Machine-learning estimates, not calculations

Compound & Space group & Case & Method & Remark & Result \\
\hline
ZrO₂ & P4₂/nmc & nickel diffusing interstitially, tetragonal, 2+ charge state & estimated DFT (r2SCAN) & - & migration barrier 2.31 eV \\
beta-Ga₂O₃ & C2/m & Nb_Ga–Gaᵢ complex & ML-estimated hybrid DFT (HSE06) & - & binding energy of the complex (energy released on pairing) for (Nb_Ga–Gaᵢ)⁵⁺ from Nb_Ga²⁺ + Gaᵢ³⁺ -1.58 eV \\
c-Si & - & Pd_Si–Cᵢ complex & surrogate hybrid DFT (HSE06) & - & binding energy of the complex (energy released on pairing) for EF at the VBM 1.04 eV \\
BN & F4̄3m & Ti_B–v_B complex & estimated hybrid DFT (HSE06) & - & binding energy of the complex (energy released on pairing) for (Ti_B–v_B)⁰ from Ti_B⁺ + v_B⁻ 2.47 eV \\
InGaZnO₄ & P2/m & Nb_Zn–Oᵢ complex, an ordered alloy & ML-hybrid DFT (HSE06) & - & binding energy of the complex (energy released on pairing) for neutral pair from neutral constituents 2.4 eV \\
HfO2 & Pca21 & Ta on Hf's site next to Te on O's site & ML-hybrid DFT (HSE06) & shallow levels aren't counted & (3+/+) level's depth below the conduction band minimum 4.36 eV \\
AlAs & F4̄3m & antimony diffusing interstitially, zinc-blende, 3+ charge state & surrogate DFT (r2SCAN) & - & migration barrier 1.59 eV \\
wurtzite GaN & P6₃mc & P_Ga–Cᵢ complex & ML-hybrid DFT (HSE06) & - & binding energy of the complex (energy released on pairing) for EF at midgap 0.56 eV \\